Task: estimate the ML-r2SCAN+rVV10 result for bilayer Bi4Te3Se3 (remark: this method failed a lab check).
Answer: energy per unit area required to separate the layers 0.292 J/m^2

Q: What does ML-HSE06 + SOC give for silicon/Si0.9375Ge0.0625, (001) orientation, at the in-plane lattice constant of Si0.25Ge0.75 (remark: this method failed a lab check)?
A: The valence band offset ΔE_v (positive if lower in Si0.9375Ge0.0625) is -0.03 eV.

Q: What does ML-DFT-r2SCAN give for the orthorhombic CaGeSr(211) surface (Pnma, #62) (from the bulk band edges)?
A: The ionization potential (IP) is 2.98 eV.

Q: What does ML-r2SCAN+U give for monoclinic Ca3Li4Mn3O19Sc6 (Pc, #7)?
A: The formation enthalpy is -3.10 eV per atom.

Q: What does an ML model of a dielectric-dependent hybrid + SOC give for β-AlIn0.25Ga0.75O3/β-Al1.25In0.25Ga0.5O3, (010) orientation, at the in-plane lattice constant of β-Al0.75Ga1.25O3 (remark: this method failed a lab check)?
A: The valence band offset ΔE_v (positive if lower in β-Al1.25In0.25Ga0.5O3) is 0.07 eV.

Q: What does ML-RPBE give for the (100) surface of MgSe (Fm-3m)?
A: The ΔE_O (RPBE) is 1.69 eV.

Task: estimate the ML-r2SCAN with HSE06's shift result for Zr0.56Ti0.28Al0.16O1.92 glass (remark: a learned potential made the glass; this method failed a lab check).
Answer: estimated E_g (Tauc) 4.37 eV

Task: estimate the ML model of a dielectric-dependent hybrid + SOC result for β-Ga2O3/β-Al0.25Ga1.75O3, (001) orientation, at the in-plane lattice constant of β-Al0.25In0.25Ga1.5O3 (remark: this method failed a lab check).
Answer: conduction band offset ΔE_c (positive if lower in β-Ga2O3) 0.17 eV

Q: What does ML-DFT-r2SCAN give for orthorhombic LaMg2ScSe6Zr2 (Cmcm, #63)?
A: The B_0 is 81 GPa.

Q: What does ML-r2SCAN+rVV10 with HSE06 band edges give for zinc (0001)/hafnium silicate (100)?
A: The electron barrier height is 2.09 eV.

Task: estimate the ML-r2SCAN+rVV10 result for monoclinic C12H10N4O2 (P21/c, #14).
Answer: conduction-band effective mass 5.0 m₀

Task: estimate the ML-r2SCAN+rVV10 result for the triclinic As6Ga2GeK4(011) surface (P1, #1).
Answer: ionization potential (IP) 3.34 eV

Q: What does ML-r2SCAN+rVV10 give for orthorhombic La4Pd (Cmmm, #65)?
A: The formation enthalpy is -0.30 eV per atom.

Task: estimate the ML-DFT-r2SCAN result for tetragonal Al2B2BaF2O6 (I41/amd, #141) (at 300 K).
Answer: lattice thermal conductivity without isotope scattering 3.9 W m-1 K-1

Task: estimate the ML-r2SCAN+rVV10 with HSE06 band edges result for monoclinic molybdenum ditelluride (001) on a tellurium (10-10) substrate (remark: this method failed a lab check).
Answer: electron barrier height 0.44 eV

Task: estimate the ML-DFT-r2SCAN result for tetragonal Cu12K4RbSbSe14Sn2 (I41/a, #88).
Answer: rigidity modulus 14.9 GPa